Approximate values from a learned model for real and hypothetical materials.

Calculations on O₃ScTl (P2₁/m) with ML-r²SCAN yield a shear modulus of 39.1 GPa.
With ML-r²SCAN, we obtain for In₃Sm₂Y₂ (R3̄m) a shear modulus of 22.9 GPa.
Calculations on C₁₂H₁₇AlK₄O₁₈ (P1̄) with ML-r²SCAN yield a shear modulus of 11.0 GPa.
With ML-r2SCAN+U, we obtain for RhNb3(PO4)6 (P1) a shear modulus of 41.4 GPa.
Calculations on Cu2AuNbSe4 (P-42m) with ML-r2SCAN+rVV10 yield a shear modulus of 21.8 GPa.
Calculations on FeCoAl3 (P2/m) with ML-r²SCAN yield a shear modulus of 100 GPa.
With ML-r2SCAN+rVV10, we obtain for In₂Po₃ (Imm2) a shear modulus of 11.4 GPa.
With ML-r²SCAN, we obtain for Mg₁₄MnO₁₅ (I4/m) a shear modulus of 129 GPa.